Estimates from a network trained on simulations for real and hypothetical materials.

Ag2Ga2TeS3 (No. 5) by ML-r²SCAN => highest LO phonon frequency at Γ 367 cm-1
Al5P3S3 (No. 25) by ML-r²SCAN+rVV10 => highest LO phonon frequency at Γ 554 cm-1
Ca2TeO5 (No. 15) by ML-r²SCAN => highest LO phonon frequency at Γ 780 cm-1
InSi3GeRu5 (No. 44) by ML-r²SCAN => highest LO phonon frequency at Γ 440 cm-1